Machine-learning estimates, not calculations

Within ML-estimated HSE06, a nearest-neighbor pair of fluorine replacing a silicon atom and boron replacing a silicon atom in 4H-SiC is found to have a binding energy at E_F = the valence band's top of 1.6 eV.

Within ML-HSE06, a complex of Ta on the Ga sublattice and an extra Ga atom between lattice sites at nearest-neighbour separation in wurtzite GaN (P63mc) is found to have a binding energy in the neutral charge state of 1.55 eV.

The nearest-neighbour pair of Nb at a site normally held by Ga and N at an interstitial site in monoclinic Ga2O3 was studied in estimated HSE06 (remark: shallow levels aren't counted), where its ε(+1/0) − E_V equals 3.22 eV.

Within ML-predicted HSE06, F on O's site next to Mo on Sr's site in tetragonal SrTiO3 is found to have a binding energy (positive if they attract) (F_O(+1) + Mo_Sr(+3) → F_O–Mo_Sr(+4)) of -0.05 eV.

Within estimated HSE06, a Mn interstitial beside an Ag atom occupying a Si site in diamond cubic Si (Fd-3m) is found to have a Fermi-level-dependent binding energy at the conduction band's bottom of 1.82 eV.

The nearest-neighbour configuration of the Mo_Hf substitutional defect and Te substituting for O in monoclinic HfO2 was studied in ML-predicted HSE06 (remark: shallow levels aren't counted), where its +4/+2 charge-state transition energy above the VBM equals 1.35 eV.

B on Be's site next to Nb on Be's site in wurtzite BeO was studied in ML-HSE06, where its binding energy of the pair in charge state +1 equals 0.63 eV.

Substitutional I on the O sublattice paired with Sc replacing a Hf atom in HfZrO4 (Pc) (an ordered alloy) was studied in ML-predicted HSE06, where its binding energy (positive if they attract) (I_O(+3) + Sc_Hf(-1) → I_O–Sc_Hf(+2)) equals 1.25 eV.

Within estimated DFT-HSE06, a complex of a native oxygen interstitial and vanadium at an interstitial site in bixbyite indium sesquioxide is found to have a binding energy of the complex (O_i (q = 0) + vanadium_i (q = +3) ⇌ (O_i-vanadium_i) (q = +3), isolated defects minus complex) of 0.6 eV.

As on Al's site next to F on O's site in α-Al2O3 was studied in ML-HSE06 (remark: shallow levels aren't counted), where its ε(-1/-3) above the valence band maximum equals 7.22 eV.

Within ML-estimated HSE06, a complex of an Ag_C substitution and P substituting for C in cubic diamond (C) (remark: shallow levels aren't counted) is found to have a ε(+1/0) above the valence band maximum of 0.45 eV.

A Fe atom occupying a Ga site paired with a Ga_As substitution in zinc-blende GaAs (F-43m) was studied in surrogate HSE06 (remark: shallow levels aren't counted), where its ε(-1/-2) referenced to the valence band edge equals 1.05 eV.